# Values estimated by a neural network

We ran ML-r²SCAN+U on CuWO4 [P2/c] and found that its Poisson coefficient is 0.323.